# Neural-network predictions for known or invented materials (not simulated directly)

Calculations on Ag₇Hf₄RbSe₁₂ (space group #4) with ML-r2SCAN yield a linear pressure coefficient of Eg of -37 meV/GPa.
Calculations on CuNi₂S₄ (space group #227) with ML-r2SCAN yield a Curie-Weiss temperature θCW of 338 K.
With ML-r2SCAN, we obtain for a neutral missing Zr atom (VZr) in InSe₂Zr (space group #122) (Zr-rich) a defect formation energy without geometry optimisation of 2.01 eV.
Calculations on MgScIn2 (space group I4/mmm) with ML-r2SCAN yield an Im ε_inter at ħω = 0.75 eV of 40.5.